Estimates, from a fitted model

# ML-estimated energy gap [eV]
La₀.₈Bi₁.₂S₃ | 1.1
Y₀.₁₅Ho₀.₈₅CoO₃ | 1.5
LiFe₀.₀₈Au₀.₉₂I₄ | 1.1
Cs2Ag0.6Na0.4FeCl6 | 2.0
BaAg₂GeS₃.₈₅O₀.₁₅ | 2.1
Cs3 Os1 P2 S8 | 1.9
Cd₀.₄Ba₀.₆O | 3.0
Cl2 H6 Y2 Zn1 [Imma, no. 74] | 3.5
Ga₂Sn₀.₉Ge₀.₁SiS₆ | 2.5
FeP₀.₉₅V₀.₀₅O₄ | 2.5
Ga0.94B0.06N | 3.4
K9O24Sb13 | 2.9
Ba2 N3 Nb1 | 2.3
Y₀.₇Er₀.₃VO₄ | 3.6
Ce₀.₂Nd₀.₈OSbS₂ | 1.1
InAs₀.₆₂P₀.₃₈ | 0.73
Pr₃Si₂Te₃.₂S₄.₈Cl [C2/c, no. 15] | 2.0
C3 Ce1 Cl1 S6 | 2.6
HgCr₁.₉₅In₀.₀₅S₄ | 1.3
NaFeS₁.₉₆O₀.₀₄ | 1.3
B₀.₁Sc₀.₉AgS₂ | 2.0
Fe1 Li1 O4 Zn2 | 2.6
FePS2.1Se0.9 | 1.5
Yb₀.₃Li₀.₇C₂ | 1.7